Rough figures, taken from calculations and perturbed at random.

Next is diffusion of As-site Sb via As vacancies in indium gallium arsenide InGaAs$_2$ (No. 115, ordered zinc-blende, 1+ charge state), where approximate r2SCAN puts the migration barrier (in all three dimensions) at about 2.56 eV.
Using approximate HSE06, we find that the migration barrier (within the (0 0 1) plane) for diffusion of O-site Cl via O vacancies in lanthanum oxide La$_2$O$_3$ (No. 164, hexagonal, 1+ charge state) (remark: If the spin changes on the way, to 2 unpaired electrons, the barrier in r2SCAN could be as low as 2.40 eV; If the spin changes on the way, to 2 unpaired electrons, the barrier in HSE06 could be as low as 2.57 eV) is about 2.99 eV.
Next is diffusion of Zn-site Ti via Zn vacancies in zinc selenide ZnSe (neutral charge state), where approximate r2SCAN puts the migration barrier (in all three dimensions) at 1.16 eV.
The short answer is that the approximate r2SCAN migration barrier (in all three dimensions) for Ge migration by the vacancy mechanism in TiC (Fm-3m, rock-salt, on Ti's site, paired with a vacancy of Ti) (remark: The search reached its limit of time before it had tried every likely hop, so a lower path is likelier than usual; The C atoms round a vacancy of Ti can bond to each other in many ways, of which a search meets only some) is about 3.86 eV.
Approximate HSE06 migration barrier (along [0 0 1]) for Ge$_\text{i}$ diffusion in Si$_3$N$_4$ (No. 176, β-phase, neutral charge state): 0.05 eV.
The migration barrier (in all three dimensions) obtained with approximate HSE06 for diffusion of Mg-site Ga via Mg vacancies in magnesium oxide MgO (1- charge state) is 2.20 eV.
At the approximate r2SCAN level, the migration barrier (in all three dimensions) for diffusion of Ni-site Cr via Ni vacancies in Ni is about 0.8 eV.
With the approximate HSE06 functional, the migration barrier (along [0 0 1]) for Ga$_\text{i}$ diffusion in tin oxide SnO$_2$ (No. 136, rutile, 3+ charge state) works out to 0.32 eV.
Approximate r2SCAN migration barrier (within the (0 0 1) plane) for Be$_\text{i}$ diffusion in indium gallium arsenide InGaAs$_2$ (No. 115, ordered zinc-blende, 2+ charge state): 1.1 eV.
The approximate HSE06 prediction for the migration barrier (within the (0 0 1) plane) of Al$_\text{i}$ diffusion in SiC (No. 186, 4H, 1+ charge state) is 1.58 eV.
